All results below come from a machine-learned surrogate that estimates what the named method would give; none is a calculation or measurement. Some random noise has been added.

For an iron–vacancy defect pair ($\mathrm{Fe_{i}}$–$\mathrm{Va_{Si}}$) in zinc-blende SiGe (an ordered alloy), the pair binding energy (neutral defects, positive = bound) at the estimated HSE06 level of theory is 3.2 eV.
For one carbon atom in place of a host Ge atom at the interface that germanium(100) forms with Y3Si5 (remark: an idealized interface), we find the estimated r²SCAN segregation energy (dopant energy at the best interface site minus that inside the semiconductor) to be -0.9 eV.
The value we adopt for the estimated HSE06 binding energy (positive if they attract) (between neutral defects) of a lithium interstitial neighboring a zirconium vacancy in ZrSiO4 (I41/amd) is about 6.3 eV.
Result for a layer of titanium nitride (001) on a substrate of dimolybdenum carbide (111) (ζ-Fe2N structure) with 7.5 atoms of sulfur per square nanometre sandwiched between them (remark: not checked against measurements), estimated r²SCAN level, relaxed work of adhesion: 0.7 J/m^2.
Estimated HSE06 | the vacancy-dopant cluster In2V in diamond-cubic germanium (Fd3̄m, No. 227) with the Cr_i defect attached (remark: all defects neutral) | interstitial trapping energy | 1.5 eV
We consider gold(111) on O-ended PtCoO2(0001) (delafossite structure) with boron at a coverage of 1/4 ML between them (remark: not checked against measurements), for which the estimated r²SCAN relaxed work of separation (cost per unit area of detaching the film, with the impurity on the more favourable face) is 1.0 J/m^2.
With estimated HSE06, the complex binding energy (neutral pair from neutral constituents, positive if bound) for interstitial Hf next to interstitial N in diamond-cubic Ge (Fd-3m) is about 3.3 eV.
Evaluating the binding energy (positive if they attract) (between neutral defects) for P substituting for B paired with Si substituting for B in c-BN with estimated HSE06 gives 1.1 eV.
We consider a vacancy of Zn next to Br on S's site in zinc-blende ZnS (F-43m), for which the estimated HSE06 Eb (energy released on pairing) for neutral pair from neutral constituents is 3.7 eV.
